a-In0.59Sn0.3Te0.11O1.705 by ML-r2SCAN+rVV10 (remark: a learned potential made the glass) -> mean bond length 2.111 Å
amorphous As40Si15Te45 by ML-r2SCAN+rVV10 (remark: a learned potential made the glass) -> mean bond length 2.551 Å
a-Ga0.4Zn0.38Mg0.22O1.2 by ML-r2SCAN+rVV10 (remark: a learned potential made the glass) -> mean bond length 1.947 Å
a-B0.93Ca0.07OxNy (N/(N+O) = 0.59) by ML-r2SCAN+rVV10 (remark: a learned potential made the glass) -> mean bond length 1.601 Å
amorphous Al56La29Y11Hf4 oxynitride with 39% N by ML-r2SCAN+rVV10 (remark: a learned potential made the glass) -> mean bond length 2.170 Å
a-Sb24Te76 by ML-r2SCAN+rVV10 (remark: a learned potential made the glass) -> mean bond length 2.897 Å
B26Fe50Mo24 metallic glass by ML-r2SCAN meta-GGA (remark: a learned potential made the glass) -> mean bond length 2.513 Å
a-Hf0.74In0.26O1.87 by ML-r2SCAN+rVV10 (remark: a learned potential made the glass) -> mean bond length 2.120 Å
amorphous 35.1Al2O3-36.5SnO2-28.4ZrO2 (mol%) by ML-r2SCAN+rVV10 (remark: a learned potential made the glass) -> mean bond length 1.971 Å
a-Nb0.49Ti0.46Si0.05O2.245 by ML-r2SCAN+rVV10 (remark: a learned potential made the glass) -> mean bond length 1.933 Å
a-Zn0.55In0.29Ta0.16O1.385 by ML-r2SCAN+rVV10 (remark: a learned potential made the glass) -> mean bond length 2.044 Å
amorphous 27.4Nb2O5-47.1SiO2-25.5WO3 (mol%) by ML-r2SCAN+rVV10 (remark: a learned potential made the glass) -> mean bond length 1.818 Å
a-Hf71O11Si18 (1.914 g/cm3) by ML-r2SCAN+rVV10 (remark: a learned potential made the glass) -> mean bond length 2.594 Å
a-Si0.91Zr0.09OxNy (N/(N+O) = 0.72) by ML-r2SCAN+rVV10 (remark: a learned potential made the glass) -> mean bond length 1.772 Å
amorphous Zr68W18B14 by ML-r2SCAN meta-GGA (remark: a learned potential made the glass) -> mean bond length 3.026 Å
amorphous Hf49Nb32Ge19 oxide by ML-r2SCAN+rVV10 (remark: a learned potential made the glass) -> mean bond length 2.014 Å
a-Al0.55P0.26W0.19O2.045 by ML-r2SCAN+rVV10 (remark: a learned potential made the glass) -> mean bond length 1.739 Å
a-Al0.51Y0.28Hf0.21O1.605 by ML-r2SCAN+rVV10 (remark: a learned potential made the glass) -> mean bond length 2.047 Å
a-Al0.61Si0.24P0.15O1.77 by ML-r2SCAN+rVV10 (remark: a learned potential made the glass) -> mean bond length 1.714 Å
amorphous Zn47Ag34In19 oxide by ML-r2SCAN+rVV10 (remark: a learned potential made the glass) -> mean bond length 2.178 Å
amorphous As34Zr5Te36Se25 by ML-r2SCAN+rVV10 (remark: a learned potential made the glass) -> mean bond length 2.584 Å
a-Ga0.42Ge0.25Mg0.24Sn0.09O1.55 by ML-r2SCAN+rVV10 (remark: a learned potential made the glass) -> mean bond length 1.925 Å
a-B0.7La0.3O1.5 by ML-r2SCAN+rVV10 (remark: a learned potential made the glass) -> mean bond length 1.985 Å
a-In20La30P14Se36 by ML-r2SCAN+rVV10 (remark: a learned potential made the glass) -> mean bond length 2.783 Å